Surrogate-model predictions

Formula  Method  Remark  Work of separation W_sep [J/m²]
P6/mmm ThIr5(10-10) on P63mc CdSe(10-10)  surrogate r2SCAN+rVV10  this method failed a lab check: work of separation  1.88